## orthorhombic B₃Cu₄Ag₄ (Immm, No. 71)
ML-r2SCAN meta-GGA results
shear modulus: 46.9 GPa

## cubic Cr₄InMgSe₈ (F-43m, No. 216), neutral point defect V_Se, Se-rich
ML-r2SCAN meta-GGA results
formation energy: 2.36 eV

## hexagonal SrGeSi₃O₉ (P-6c2, No. 188)
ML-r²SCAN+rVV10, averaged at 300 K results
mean hole mass: 2.53 mₑ

## ScSi on CdTe(001)
ML-r2SCAN meta-GGA results
interface energy: -0.02 J/m²

## F-terminated diamond (110) contacted by Zr₅Si₃
ML-r2SCAN meta-GGA results
interface energy: -3.62 J/m²

## orthorhombic KOH·H₂O (Cmc2₁, No. 36), point defect Ba_K
ML-HSE06 hybrid DFT results
remark: further charges may be stable
transition level above valence band (+1/0): 6.36 eV

## monoclinic BiIn₄S₈ (Cm, No. 8), (20-1)-oriented surface
ML-r²SCAN+rVV10 results
surface energy: 0.29 J/m²

## amorphous SiO₂/HfO₂ interface modified by an oxide layer of 50 at.% Al and 50 at.% Ge on a cation basis
ML-r2SCAN meta-GGA results
remark: a learned potential made the glass; this method failed a lab check; the HfO2 is largely crystalline
threshold shift: 0.121 V

## rhombohedral Ga₃Al₂Se₆S (R3m, No. 160)
ML-r²SCAN+rVV10 results
estimated band gap: 0.00 eV

## tetragonal SnPt₁₂Y₃ (P4/mmm, No. 123), one yttrium and one tin atom with their lattice sites swapped, charge: 0
ML-r2SCAN meta-GGA results
energy to exchange two nearby atoms: -0.09 eV

## MnAlAu4 (P4/mmm)
ML-r2SCAN meta-GGA results
shear modulus: 29.9 GPa

## amorphous W50Y28Si22 oxide
ML-r²SCAN+rVV10 results
remark: a learned potential made the glass
density: 5.10 g/cm³